monoclinic ZnGa2GeN4 (space group C2, #5) was studied in ML-DFT (r2SCAN), where its maximum shear piezoelectric charge constant equals 2.69 pC/N.